Surrogate-model predictions

Compound, Symmetry, System, Theory, Remark, Result
HfZrO4, Pc, "nearest-neighbour configuration of substitutional Mn on the Zr site and a single Re atom replacing Zr, an ordered alloy", ML-estimated HSE06, shallow levels aren't counted, E(-1/-2) − E_VBM 3.89 eV
monoclinic HfO2, -, Si_Hf-Cr_i complex, estimated HSE06, shallow levels aren't counted, energy of the +1/0 transition above the valence band top 3.7 eV
InGaZnO4, P2/m, "complex of an Al_In substitution and Mg at a Ga site, an ordered alloy", estimated HSE06, shallow levels aren't counted, ε(+1/0) referenced to the valence band edge 0.14 eV
theta-Al2O3, -, Mg_Al-Zn_Al complex, ML-HSE06, shallow levels aren't counted, +1/0 charge-state transition energy above the VBM 0.27 eV
wurtzite AlN, -, Ca substituting for Al immediately neighbouring Cr at an interstitial site, ML-estimated HSE06, shallow levels aren't counted, +2/+1 charge-state transition energy above the VBM 1.02 eV
bulk hexagonal BN, -, Ga on N's site next to N on B's site, ML-estimated HSE06, shallow levels aren't counted, ε(+2/+1) above the valence band maximum 0.76 eV
zinc-blende AlAs, -, C on As's site next to interstitial Fe, ML-HSE06, shallow levels aren't counted, transition level above valence band (+1/0) 0.64 eV
MgO, Fm-3m, Li on the Mg sublattice and one P atom in place of a host O atom on neighbouring sites, ML-estimated HSE06, shallow levels aren't counted, E(+4/+2) − E_VBM 1.02 eV
α-quartz SiO2, -, P at a site normally held by O with Zn at a site normally held by Si as its nearest neighbour, ML-predicted HSE06, shallow levels aren't counted, "+1/0 level, VBM-referenced 3.25 eV"
β-Ga2O3, -, boron on the gallium site paired with sulfur on the oxygen site, ML-predicted HSE06, shallow levels aren't counted, thermodynamic charge transition level (+4/+2) from the valence band 1.43 eV
alpha-GaN, -, substitutional O on the N site directly beside the W-on-Ga substitution, ML-HSE06, shallow levels aren't counted, "+2/+1 level, VBM-referenced 2.1 eV"
4H-SiC, -, nearest-neighbour configuration of the Br_C substitutional defect and P on the C sublattice, ML-HSE06, shallow levels aren't counted, transition level above valence band (+4/+3) 1.34 eV
zinc-blende InP, -, N at a site normally held by P as a nearest neighbour of Nb occupying one In site, ML-estimated HSE06, shallow levels aren't counted, "+2/+1 level, VBM-referenced 0.53 eV"
ceria (CeO2), Fm-3m, first-neighbour pair formed by an empty O lattice site and Re on the Ce sublattice, ML-HSE06, shallow levels aren't counted, ε(+2/+1) referenced to the valence band edge 2.73 eV
hexagonal La2O3, P-3m1, C interstitial beside Re on the La site, estimated HSE06, shallow levels aren't counted, E(-2/-3) − E_VBM 4.83 eV
"hafnon, HfSiO4", -, substitutional carbon on the oxygen sublattice paired with a hafnium vacancy, surrogate HSE06, shallow levels aren't counted, -2/-3 charge-state transition energy above the VBM 4.65 eV
rutile SnO2, -, complex of one N atom in place of a host O atom and one C atom in place of a host Sn atom at nearest-neighbour separation, ML-predicted HSE06, shallow levels aren't counted, ε(+3/+2) referenced to the valence band edge 1.48 eV
zinc-blende GaAs, -, F on the As site next to substitutional K on the Ga sublattice, estimated HSE06, shallow levels aren't counted, position of the 0/-2 level above the VBM 1.22 eV
monoclinic ZrO2, P21/c, Ge_Zr-N_i pair, ML-HSE06, shallow levels aren't counted, E(+5/+3) − E_VBM 0.42 eV
diamond cubic Si, Fd-3m, complex of an In_Si substitution and Pd replacing a Si atom, estimated HSE06, shallow levels aren't counted, transition level above valence band (0/-1) 0.76 eV
rutile TiO2, -, As_O-Hf_Ti complex, surrogate HSE06, shallow levels aren't counted, transition level above valence band (+7/+5) 1.05 eV
cubic Y2O3, Ia-3, missing Y atom beside Zn at an Y site, surrogate HSE06, shallow levels aren't counted, transition level above valence band (-1/-2) 2.18 eV
bulk 2H-WSe2, -, single Cu interstitial as a nearest neighbour of an extra Cr atom between lattice sites, ML-HSE06, shallow levels aren't counted, +1/0 thermodynamic level (from VBM) 1.21 eV
2H-MoS2, -, Nb in place of one Mo atom next to Ti on the Mo site, ML-estimated HSE06, shallow levels aren't counted, thermodynamic charge transition level (-2/-3) from the valence band 1.14 eV
α-quartz GeO2, P3121, complex of a single Hf atom replacing Ge and one Ti atom in place of a host Ge atom at nearest-neighbour separation, surrogate HSE06, shallow levels aren't counted, +1/0 thermodynamic level (from VBM) 0.59 eV
bixbyite In2O3, Ia-3, Se on O's site next to interstitial H, surrogate HSE06, shallow levels aren't counted, transition level above valence band (+7/+5) 0.22 eV
β-Si3N4, -, calcium replacing a silicon atom next to a silicon vacancy, ML-HSE06, shallow levels aren't counted, transition level for -2/-3 relative to the VBM 2.67 eV
wurtzite ZnO, -, Si occupying one Zn site in the first coordination shell of Ge on the Zn sublattice, estimated HSE06, shallow levels aren't counted, +4/+2 ionization level above the VBM 1.49 eV
zinc-blende GaP, -, Mn_Ga-Ti_Ga complex, surrogate HSE06, shallow levels aren't counted, location of ε(0/-1) above the valence band edge 1.28 eV
CuAu-I ordered InGaAs2, P-4m2, "Cd on Ga's site next to interstitial Co, an ordered alloy", ML-predicted HSE06, shallow levels aren't counted, ε(+1/0) − E_V 0.34 eV
fluorite CaF2, -, substitutional Y on the Ca site immediately neighbouring the Co interstitial, ML-predicted HSE06, shallow levels aren't counted, thermodynamic +2/+1 level above the valence band 6.43 eV
zinc-blende BAs, -, nearest-neighbor pair of a Mn atom at an interstitial site and Ga substituting for B, ML-HSE06, shallow levels aren't counted, E(+1/0) − E_VBM 1.28 eV